Estimated by a model fitted to DFT

Formula & Case & Theory & Remark & (2−/3−) level relative to the valence band maximum [eV] \\
\hline
ferroelectric orthorhombic HfO$_2$ & tantalum-for-hafnium substitution adjacent to a titanium-for-hafnium substitution & ML-HSE06 & shallow levels aren't counted & 5.43 \\